## MnCoSb4O8 (P21/c)
ML-r2SCAN+U+rVV10 results
predicted band gap Eg: 2.07 eV

## BaCaSi₂ (Amm2)
ML-r²SCAN results
predicted band gap Eg: 0.00 eV